amorphous Si71Sc29 oxynitride with 40% N by ML-HSE06 (remark: a learned potential made the glass) => predicted gap with tail states 4.16 eV
melt-quenched amorphous Se-Si-As (23 at.% Si and 20 at.% As, balance Se) by ML-r2SCAN+D3 (remark: a learned potential made the glass) => predicted gap without tail states 2.09 eV
melt-quenched amorphous S-Sb (26 at.% Sb, balance S) by ML-r2SCAN+D3 (remark: a learned potential made the glass) => predicted gap without tail states 1.41 eV
amorphous Se21As34S45 by ML-r2SCAN+D3 (remark: a learned potential made the glass) => predicted gap without tail states 1.95 eV
melt-quenched amorphous Se-Sb-S-Si (26 at.% Sb, 20 at.% S and 16 at.% Si, balance Se) by ML-HSE06 (remark: a learned potential made the glass) => predicted gap without tail states 2.31 eV
amorphous Si58Se42 by ML-r2SCAN+D3 (remark: a learned potential made the glass) => predicted gap without tail states 1.81 eV
melt-quenched amorphous Ge-Te-Se (38 at.% Te and 18 at.% Se, balance Ge) by ML-r2SCAN+D3 (remark: a learned potential made the glass) => predicted gap without tail states 1.07 eV
amorphous Ge24Si20Sb8S48 by ML-r2SCAN+D3 (remark: a learned potential made the glass) => predicted gap without tail states 1.76 eV